Crystal, Space group, Theory, Surface energy σ [J m⁻²]
(010) Ga4SrSe7 surface, #31, ML-r2SCAN, 0.40